Machine-learning estimates, not calculations

compound & case & theory & remark & +4/+2 ionization level above the VBM [eV] \\
\hline
polar orthorhombic HfO2 & Mg_Hf substitutional defect adjacent to a single S atom replacing O & estimated HSE06 & shallow levels aren't counted & 1.6 \\